C10Ga13ClO2 (P21) was studied in ML-r2SCAN+rVV10, where its formation enthalpy equals -0.24 eV atom⁻¹.